# Predictions of a model fitted to DFT for real and hypothetical materials (not first-principles results)

ML-r²SCAN run on La3Rh2Pd2Ti4 in Immm finished: plasma frequency = 2.3 eV
ML-r²SCAN run on SmMgCu in P-62m finished: plasma frequency = 3.6 eV
ML-r²SCAN run on BaAuIn in P6/mmm finished: plasma frequency = 4.0 eV
ML-r²SCAN run on Ca16PdPt2Pb2Au6 in P-42m finished: plasma frequency = 2.1 eV
ML-r²SCAN run on Sr2Pd3Cu4 in C2/m finished: plasma frequency = 4.2 eV
ML-r²SCAN run on Sr4PdCu3 in Pmm2 finished: plasma frequency = 3.7 eV
ML-r²SCAN run on Ti2PdAl8 in Amm2 finished: plasma frequency = 3.2 eV
ML-r²SCAN run on Ca2Mg3Sc2Zn2Au3 in P4mm finished: plasma frequency = 4.1 eV
ML-r²SCAN run on TiZrRh10 in Pmmm finished: plasma frequency = 5.2 eV
ML-r²SCAN run on ZrSc6Al6 in Imm2 finished: plasma frequency = 2.7 eV
ML-r²SCAN run on Sc2TiCu3 in Immm finished: plasma frequency = 3.1 eV
ML-r²SCAN run on Sc8MgNi2 in C2/m finished: plasma frequency = 1.6 eV
ML-r²SCAN run on Y2Ti2PtAu in P2_12_12 finished: plasma frequency = 1.9 eV
ML-r²SCAN run on LaMnGa in Imma finished: plasma frequency = 3.0 eV
ML-r²SCAN run on Ca2GaGe in Amm2 finished: plasma frequency = 2.6 eV
ML-r²SCAN run on ZnAg3As in I4mm finished: plasma frequency = 4.9 eV
ML-r²SCAN run on Ca2La2Pd15 in R-3m finished: plasma frequency = 2.8 eV
ML-r²SCAN run on SrPt5 in Imma finished: plasma frequency = 4.5 eV
ML-r²SCAN run on ordered In4.5Ga0.5Li in P4/mmm finished: plasma frequency = 7.8 eV
ML-r²SCAN run on In11S16 in C2/m finished: plasma frequency = 1.4 eV
ML-r²SCAN run on CoRh5Ga6 in Immm finished: plasma frequency = 4.0 eV
ML-r²SCAN run on ZrTi4V3N8 in C2/c finished: plasma frequency = 3.1 eV
ML-r²SCAN run on YbNbSbH2O7 in R3m finished: plasma frequency = 0.8 eV
ML-r²SCAN run on Pd3ZnAl3 in R-3m finished: plasma frequency = 6.5 eV